Predictions of a model fitted to DFT for materials that may not exist

Calculations on Li4CdF6 (space group R-3c) with ML-r2SCAN yield an electron effective mass of 0.8 m₀.
Calculations on orthorhombic La7Ag2Te2 (space group Ibam, orthorhombic) with ML-r2SCAN yield an orientation-averaged linear expansion coefficient α(300 K) of 12 ppm/°C.
Calculations on the junction between BaZrO3 and La0.5Y0.5LuO3 grown on LaInO3(001) with an ML model of a dielectric-dependent hybrid with spin–orbit coupling (remark: this method failed a lab check) yield a conduction band offset Ec(La0.5Y0.5LuO3) − Ec(BaZrO3) of 2.1 eV.
With ML-r2SCAN, we obtain for Te and Cd on each other's sites in Cd3Cr9TeS15 (space group I4/m) (charge: 0) an energy required to interchange two atoms on nearby lattice sites of 2.5 eV.
Calculations on monoclinic Na4RuIr3Ge4 (space group Pm, monoclinic) with ML-r2SCAN yield a plasma frequency of 3.1 eV.
Calculations on La(Np) in tetragonal NpPS4 (space group I41/acd, tetragonal) with ML-HSE06 (remark: further charges may be stable) yield a (-/0) defect level above the top of the valence band of 1.8 eV.
With ML-r2SCAN+rVV10 with HSE06 band edges, we obtain for monolayer MoSSe (Se side down) on RuAl(110) (remark: this method failed a lab check) an electron barrier height of 0.9 eV.
With ML-r2SCAN with HSE06 band edges, we obtain for Zn(As) in triclinic AlZnAsP3Se7 (space group P-1, triclinic) (in the growth that favours it most) (remark: further charges may be stable) a defect formation energy E^f for a mid-gap Fermi level of 0.7 eV.
With ML-r2SCAN+rVV10, we obtain for monoclinic ZnCr2ZrSe6 (space group Cm, monoclinic) an estimated VBM–CBM gap of 0.4 eV.
With ML-r2SCAN with hybrid band edges, we obtain for the amorphous Ca0.6Si0.4O1.02N0.25–InP interface (remark: a learned potential made the glass; this method failed a lab check) a conduction band offset Ec(Ca0.6Si0.4O1.02N0.25) − Ec(InP) of 2.7 eV.
With ML-r2SCAN+rVV10, we obtain for K3AgMnCl6 (space group R-3c) a formation energy per atom of -1.8 eV/atom.
Calculations on a dilute Ga solute in cubic iridium (space group Fm-3m, cubic) with ML-r2SCAN yield an enthalpy of dissolution of the solute from its elemental form of -0.5 eV.